crystal; symmetry; case; method; result
lanthanum zirconium silicide LaZr₂Si; P4₂/n, No. 86; (210) face; ML-r²SCAN; surface energy 1.40 J/m²
nickel aluminum silicide NiAl₂Si; Pnma, No. 62; -; ML-r²SCAN; estimated band gap 0.00 eV